Rough figures, taken from calculations and perturbed at random.

The ΔEv (β-Al0.75In0.25GaO3 relative to β-Al0.5Ga1.5O3) for the β-Al0.75In0.25GaO3/β-Al0.5Ga1.5O3 heterojunction on a (001) β-Al0.75Ga1.25O3 substrate (remark: this method failed a lab check: barrier for holes), according to approximate dielectric-dependent hybrid + spin-orbit coupling, is about -0.17 eV.
As for the In0.625Ga0.375As/In0.625Al0.125Ga0.25As heterojunction on a (001) InAs0.5P0.5 substrate, the ΔEv (In0.625Ga0.375As relative to In0.625Al0.125Ga0.25As) with approximate HSE06 + spin-orbit coupling comes out at about 0.16 eV.
Based on approximate dielectric-dependent hybrid + spin-orbit coupling, the ΔEv (LaScO3 relative to Ba0.5Sr0.5ZrO3) for the LaScO3/Ba0.5Sr0.5ZrO3 heterojunction on a (001) PrScO3 substrate is estimated at 0.4 eV.
According to approximate HSE06 + spin-orbit coupling, the ΔEv (ZnTe relative to Hg0.0625Cd0.9375Se) for ZnTe/Hg0.0625Cd0.9375Se on ZnTe(110) equals 0.55 eV.
Q: What is the approximate dielectric-dependent hybrid + spin-orbit coupling ΔEv (PbZrO3 relative to BaGeO3) for the PbZrO3/BaGeO3 heterojunction on a (001) NdScO3 substrate? A: about 0.8 eV.
At the approximate dielectric-dependent hybrid + spin-orbit coupling level, the ΔEv (β-Al1.25In0.25Ga0.5O3 relative to β-Al0.25In0.25Ga1.5O3) for β-Al1.25In0.25Ga0.5O3/β-Al0.25In0.25Ga1.5O3 on β-Al1.25In0.25Ga0.5O3(001) (remark: this method failed a lab check: barrier for holes) is about -0.1 eV.
Checked the approximate HSE06 + spin-orbit coupling ΔEv (Al0.9375Ga0.0625P relative to GaAs0.125P0.875) for the Al0.9375Ga0.0625P/GaAs0.125P0.875 heterojunction on a (001) GaAs substrate and got -0.7 eV.
For the InAs0.875Sb0.125/Al0.125Ga0.875Sb heterojunction on a (110) InAs substrate, approximate HSE06 + spin-orbit coupling gives the ΔEv (InAs0.875Sb0.125 relative to Al0.125Ga0.875Sb) as about -0.35 eV.
Modelling the In0.75Al0.1875Ga0.0625P/In0.9375Ga0.0625As0.5625P0.4375 heterojunction on a (001) InP substrate with approximate HSE06 + spin-orbit coupling, one finds that the ΔEv (In0.75Al0.1875Ga0.0625P relative to In0.9375Ga0.0625As0.5625P0.4375) is about -0.28 eV.
For the AlAs0.8125P0.1875/Al0.9375Ga0.0625As0.0625P0.9375 heterojunction on a (001) GaAs substrate, the approximate HSE06 + spin-orbit coupling ΔEv (AlAs0.8125P0.1875 relative to Al0.9375Ga0.0625As0.0625P0.9375) is about 0.13 eV.
Entry for In0.75Ga0.25As0.25P0.75/InP on InP(001): approximate HSE06 + spin-orbit coupling ΔEv (In0.75Ga0.25As0.25P0.75 relative to InP) = about -0.1 eV.
